## Sr6Hf8Sc4CoSi9 (I4mm)
ML-r²SCAN results
ΔHf: -0.54 eV/atom

## AgCdInS3 (Cm), (010) surface, from the bulk band edges
ML-HSE results
ionization potential: 6.09 eV

## HfNF (#109)
ML-HSEsol results
estimated band gap: 3.68 eV

## amorphous Si0.59Ta0.41O2.21
ML-r²SCAN+rVV10 results
remark: a learned potential made the glass
formation energy: -2.97 eV/atom

## lead metastannate/SrSnxTi1−xO3 (x = 0.25) heterostructure (substrate: Sr0.5Pb0.5TiO3(001))
an ML model of a dielectric-dependent hybrid + spin-orbit coupling results
remark: this method failed a lab check
conduction-band offset (SrSn0.25Ti0.75O3 minus PbSnO3): -0.01 eV

## amorphous As40Ge5Si5S50
ML-HSE results
remark: a learned potential made the glass
estimated energy gap excluding band tails: 2.54 eV

## Sc3AgGa3 (C2/m)
ML-r²SCAN results
estimated band gap: 0.00 eV

## Fr2LiInP2 (#72)
ML-HSE results
estimated band gap: 1.70 eV

## platinum diarsenide (100) [Pa-3]/zirconia(111) [P2_1/c] interface
ML-r²SCAN+rVV10 results
remark: this method failed a lab check
work of separation: 0.80 J/m2

## Li14SiBi2Se5 (#52)
ML-HSE results
estimated band gap: 1.39 eV

## amorphous Si0.86Mg0.14O1.86
ML-r²SCAN results
remark: a learned potential made the glass
estimated band gap including tail states: 4.68 eV

## Ta3Co5 (#63), Ta vacancy (V_{Ta}) diffusion, path: the easiest
ML-r²SCAN on a learned potential's paths results
migration barrier: 1.52 eV

## monolayer WSSe (S side down) on Ag(110)
ML-r²SCAN+rVV10 with HSE06 band edges results
remark: this method failed a lab check
electron Schottky barrier: 0.29 eV

## Sr2Ga3Zn (#8)
ML-r²SCAN results
estimated band gap: 0.00 eV

## Sc3RhB2 (P63/mmc), (20-23) surface
ML-r²SCAN results
surface energy σ: 1.60 J/m2

## pentaniobium trisilicide in contact with germanium(110)
ML-r²SCAN with HSE06 band edges results
remark: this method failed a lab check
electron Schottky barrier: 0.51 eV

## BaAg2Sn (#62)
ML-r²SCAN results
ΔHf: -0.41 eV/atom

## ZrRh3B (Pm-3m)
ML-r²SCAN results
ΔHf: -0.80 eV/atom

## Ba8LiSiAu2 (#10)
ML-r²SCAN results
plasma frequency: 1.42 eV

## LaIr4Si2 (#136)
ML-r²SCAN results
plasma frequency: 3.30 eV

## GaBP2 (#122), B_{Ga}
ML-HSE results
remark: further charges may be stable
(-1/0) charge transition level above the VBM: 1.88 eV

## Fm-3m BaF2(111) on P41212 TeO2(110), fit 3
ML-r²SCAN+rVV10 results
remark: this method failed a lab check
work of separation: 0.37 J/m2

## In0.75Ga0.25As0.9375P0.0625/InxAl1−xAs (x = 0.5625) heterostructure (substrate: In0.5Ga0.5As(001))
ML-HSE06 + spin-orbit coupling results
remark: this method failed a lab check
conduction-band offset (In0.5625Al0.4375As minus In0.75Ga0.25As0.9375P0.0625): 0.53 eV

## CsK2Mg6H15 (#4)
ML-r²SCAN results
estimated band gap: 3.62 eV

## Ba2Rh3Si5 (#72), V_{Rh} (q = 0), in the rhodium-rich limit
ML-r²SCAN results
formation energy E_f: 2.31 eV

## double-layer P
ML-r²SCAN+rVV10 results
remark: this method failed a lab check
work of separation: 0.374 J/m2

## K4Rb2Cd3P6O21 (#14)
ML-GGA-PBEsol results
estimated band gap: 3.64 eV

## amorphous Ge0.48As0.12Sb0.25Se0.15
ML-r²SCAN with HSE06's shift results
remark: a learned potential made the glass; this method failed a lab check
estimated Tauc gap energy ET: 0.29 eV

## Rb6CoS4 (#186)
ML-HSE results
estimated band gap: 2.70 eV

## CdGaBSiAs4 (#7)
ML-r²SCANh results
electronic part of the relative permittivity (εel): 10.7

## AlAs1−xSbx (x = 0.125)/GaAs1−xSbx (x = 0.5) heterostructure (substrate: GaAs(001))
ML-HSE06 + spin-orbit coupling results
remark: this method failed a lab check
conduction-band offset (GaAs0.5Sb0.5 minus AlAs0.875Sb0.125): 0.18 eV

## zinc selenide/AlxGa1−xAs (x = 0.625) heterostructure (substrate: Ge(110))
ML-HSE06 + spin-orbit coupling results
remark: this method failed a lab check
valence-band offset (ZnSe minus Al0.625Ga0.375As): -0.70 eV